Output of a DFT surrogate for possibly hypothetical materials (not simulated directly).

We ran ML-DFT (r2SCAN) on amorphous Al79Sn15Si6 oxide (remark: a learned potential made the glass) and found that its ε(0) is 9.5.
We ran ML-r²SCAN+rVV10 on RaTiAg2GeS6 (space group P1, No. 1) and found that its ε(0) is 12.8.
When PdZrSe2 (space group P21/c, No. 14) is calculated with ML-r²SCAN+rVV10, the modulus of rigidity (G) is 24.6 GPa.
We ran ML-DFT (r2SCAN) on amorphous ZnO-GeO2-WO3-Ga2O3 (29.9 mol% GeO2, 20.6 mol% WO3 and 3.1 mol% Ga2O3, balance ZnO) (remark: a learned potential made the glass) and found that its ε(0) is 10.6.
When amorphous Si83P11B6 oxide is calculated with ML-DFT (r2SCAN) (remark: a learned potential made the glass), the ε(0) is 3.86.
When monolayer BiOI on As(0001) is calculated with ML-r²SCAN+rVV10, the unrelaxed separation energy per unit area is 0.23 J/m^2.
When a (2 0 -3)-oriented LuAlS3 surface (space group P21/m, No. 11) is calculated with ML-DFT (r2SCAN), the IP is 6.63 eV.
When a Si channel with an amorphous Ge0.8Zr0.2O2 dielectric is calculated with ML-r²SCAN with hybrid band edges, after melting in r²SCAN (remark: this method failed a lab check), the conduction band discontinuity (Ge0.8Zr0.2O2 minus Si) is 0.88 eV.
We ran ML-DFT (r2SCAN) on HoAl3 (space group P-421m) and found that its formation enthalpy is -0.43 eV atom⁻¹.
We ran ML-DFT (r2SCAN) on YSe/Ga2AsP(110) and found that its interface energy is 0.08 J/m^2.
We ran ML-DFT (r2SCAN) on SrCaZnP2 (space group Cmc21, No. 36) and found that its modulus of rigidity (G) is 36.1 GPa.
We ran ML-DFT (r2SCAN) on the (102) surface of HfSc4Ti7Ir8 (space group I4/mmm) and found that its surface energy is 2.04 J/m^2.